These calculated values have been blurred a little, so none is exact

Crystal & Space group & Case & Method & Remark & Result \\
\hline
sapphire (Al2O3) & - & C substitutional on Al adjacent to an Y substitutional on Al & approximate HSE06 hybrid DFT & C_Al–Y_Al(-3) can rearrange into a lower defect; C_Al–Y_Al(-3) is lower with its parts further apart; C_Al–Y_Al(-3) has rearranged away from the named sites & transition level ε(-/3-) measured from the VBM 6.15 eV \\
β-Si3N4 & P63/m & C substitutional on Si adjacent to an O substitutional on N & approximate HSE06 hybrid DFT & - & transition level ε(-/2-) measured from the VBM 4.5 eV \\
hafnon (HfSiO4) & - & Al substitutional on Si adjacent to a P substitutional on Si & approximate HSE06 hybrid DFT & Al_Si–P_Si(-2) has rearranged away from the named sites & transition level ε(0/2-) measured from the VBM 6.07 eV \\
monoclinic HfO2 & P21/c & Sn substitutional on Hf adjacent to a N interstitial & approximate HSE06 hybrid DFT & - & transition level ε(+/0) measured from the VBM 2.6 eV \\
β-Ga2O3 & C2/m & Ti substitutional on Ga adjacent to a Zn substitutional on Ga & approximate HSE06 hybrid DFT & - & transition level ε(+/0) measured from the VBM 0.42 eV \\
baddeleyite (ZrO2) & - & Cl substitutional on O adjacent to an O monovacancy & approximate HSE06 hybrid DFT & - & transition level ε(3+/2+) measured from the VBM 4.29 eV \\
2H-WS2 & P63/mmc & Cl substitutional on S adjacent to a W monovacancy & approximate HSE06 hybrid DFT & - & transition level ε(-/2-) measured from the VBM 0.52 eV \\
HfZrO4 & Pc & Ga substitutional on Hf adjacent to a Sr substitutional on Hf, ordered mixed crystal & approximate HSE06 hybrid DFT & the host may rearrange around Ga_Hf–Sr_Hf(-1) & transition level ε(-/3-) measured from the VBM 1.61 eV \\
alpha-quartz SiO2 & P3221 & Ge substitutional on Si adjacent to a H interstitial & approximate HSE06 hybrid DFT & - & transition level ε(+/-) measured from the VBM 4.54 eV \\
4H-SiC & P63mc & S on C's site next to interstitial F & approximate HSE06 hybrid DFT & - & transition level ε(3+/+) measured from the VBM 0 eV \\
wurtzite AlN & P63mc & B substitutional on Al adjacent to a Ca substitutional on Al & approximate HSE06 hybrid DFT & - & transition level ε(+/0) measured from the VBM 0.2 eV \\
wurtzite GaN & P63mc & Fe substitutional on Ga adjacent to a Be interstitial & approximate HSE06 hybrid DFT & - & transition level ε(+/0) measured from the VBM 3.93 eV \\
cubic Sc2O3 & Ia-3 & oxygen divacancy & approximate HSE06 hybrid DFT & - & transition level ε(0/-) measured from the VBM 5.3 eV \\
alpha-BeO & - & oxygen divacancy & approximate HSE06 hybrid DFT & v_O–v_O(-4) may not be converged & transition level ε(2-/4-) measured from the VBM 9.14 eV \\
2H-MoS2 & P63/mmc & O substitutional on S adjacent to a Re substitutional on Mo & approximate HSE06 hybrid DFT & at or just beyond a band edge in HSE06 & transition level ε(0/-) measured from the VBM 1.41 eV \\
zincblende InP & F-43m & O substitutional on P adjacent to a P monovacancy & approximate HSE06 hybrid DFT & the host may rearrange around O_P–v_P(+2); at or just beyond a band edge in HSE06 & transition level ε(4+/2+) measured from the VBM 0.29 eV \\
cuprite (Cu2O) & - & Zn substitutional on Cu adjacent to a H interstitial & approximate HSE06 hybrid DFT & - & transition level ε(+/0) measured from the VBM 0.85 eV \\
cubic diamond (C) & - & substitutional Ge dopant adjacent to a substitutional N dopant & approximate HSE06 hybrid DFT & - & transition level ε(+/0) measured from the VBM 3.51 eV \\
ZrSiO4 & I41/amd & La on Zr's site next to P on Si's site & approximate HSE06 hybrid DFT & - & transition level ε(0/2-) measured from the VBM 5.8 eV \\
cubic ZnTe & - & Cl substitutional on Te adjacent to a N substitutional on Te & approximate HSE06 hybrid DFT & the host may rearrange around Cl_Te–N_Te(-2) & transition level ε(0/2-) measured from the VBM 1.92 eV \\
zinc-blende GaSb & F-43m & Te on Sb's site next to a vacancy of Ga & approximate HSE06 hybrid DFT & - & transition level ε(-/2-) measured from the VBM 0.09 eV \\
rhombohedral LaAlO3 & R-3c & Hf on Al's site next to Mg on Al's site & approximate HSE06 hybrid DFT & - & transition level ε(2+/+) measured from the VBM 0.57 eV \\
rutile GeO2 & P42/mnm & N on O's site & approximate HSE06 hybrid DFT & - & transition level ε(0/-) measured from the VBM 2.28 eV \\
B3 AlAs & - & C substitutional on As adjacent to an Al monovacancy & approximate HSE06 hybrid DFT & C_As–v_Al can rearrange into a lower defect & transition level ε(-/2-) measured from the VBM 0.33 eV \\